Machine-learning estimates, not calculations

CoSn2(101) (I4/mcm) grown on SrMg2N2(0001) (P-3m1) by estimated r2SCAN+rVV10 (remark: this method failed a lab check: work of separation) => ideal work of separation (W_sep) 0.91 J m-2
Fd-3m LaMg2(111) on Fm-3m TaN(100) by estimated r2SCAN+rVV10 => ideal work of separation (W_sep) 2.09 J m-2
Zr2Se(010) (Pnnm) grown on Ni(111) (Fm-3m) by estimated r2SCAN+rVV10 => ideal work of separation (W_sep) 3.76 J m-2
Bi2TeO6(010) (Cmce) grown on CaO(100) (Fm-3m) by estimated r2SCAN+rVV10 => ideal work of separation (W_sep) 1.06 J m-2